Estimated by a model fitted to DFT

ML-estimated r²SCAN+rVV10 run on R-3m RbDyO2(10-14) on Ibam Ba2ZnBi2(010) finished: work per unit area to separate the interface into two free surfaces = 0.58 J/m^2
ML-estimated r²SCAN+rVV10 run on cubic YbHg(111) deposited on cubic NiSi₂(111) finished: work per unit area to separate the interface into two free surfaces = 2.04 J/m^2
ML-estimated r²SCAN+rVV10 run on tetragonal SnO(001) deposited on cubic UO₃(100) finished: work per unit area to separate the interface into two free surfaces = 0.59 J/m^2
ML-estimated r²SCAN+rVV10 run on tetragonal Hf₂Si(101) deposited on rhombohedral Ti₅Al₂C₃(0001) finished: work per unit area to separate the interface into two free surfaces = 3.65 J/m^2
ML-estimated r²SCAN+rVV10 run on orthorhombic V₆Si₅(110) deposited on rhombohedral RbNdSe₂(101̄4) (remark: this method failed a lab check: work of separation) finished: work per unit area to separate the interface into two free surfaces = 1.03 J/m^2
ML-estimated r²SCAN+rVV10 run on cubic TbMg(100) deposited on cubic PbTe(100) (remark: this method failed a lab check: work of separation) finished: work per unit area to separate the interface into two free surfaces = 2.01 J/m^2
ML-estimated r²SCAN+rVV10 run on Pm-3m YMg(100) on P-3m1 ZrS2(0001) (remark: this method failed a lab check: work of separation) finished: work per unit area to separate the interface into two free surfaces = 2.38 J/m^2
ML-estimated r²SCAN+rVV10 run on orthorhombic TaB(001) deposited on rhombohedral RbLuSe₂(101̄4) (remark: this method failed a lab check: work of separation) finished: work per unit area to separate the interface into two free surfaces = 1 J/m^2
ML-estimated r²SCAN+rVV10 run on Pm-3m TiIr3(110) on R-3m SrSn2As2(0001) finished: work per unit area to separate the interface into two free surfaces = 2.37 J/m^2
ML-estimated r²SCAN+rVV10 run on P3221 SiO2(01-11) on P-3m1 Nd2O3(01-11) finished: work per unit area to separate the interface into two free surfaces = 2.18 J/m^2
ML-estimated r²SCAN+rVV10 run on tetragonal Mo₂B(001) deposited on tetragonal TaAs(001) finished: work per unit area to separate the interface into two free surfaces = 5.49 J/m^2
ML-estimated r²SCAN+rVV10 run on cubic NdZn(100) deposited on monoclinic GdNbO₄(110) (remark: this method failed a lab check: work of separation) finished: work per unit area to separate the interface into two free surfaces = 1.69 J/m^2
ML-estimated r²SCAN+rVV10 run on tetragonal TaRu(101) deposited on tetragonal YSi₂(103) finished: work per unit area to separate the interface into two free surfaces = 3.41 J/m^2
ML-estimated r²SCAN+rVV10 run on cubic NbIr₃(110) deposited on rhombohedral CdCl₂(0001) (remark: this method failed a lab check: work of separation) finished: work per unit area to separate the interface into two free surfaces = 0.88 J/m^2
ML-estimated r²SCAN+rVV10 run on cubic HfRu(100) deposited on cubic Pd(110) finished: work per unit area to separate the interface into two free surfaces = 5.74 J/m^2
ML-estimated r²SCAN+rVV10 run on Fm-3m Co2MnSi(110) on R-3m PtCoO2(01-12) finished: work per unit area to separate the interface into two free surfaces = 2.76 J/m^2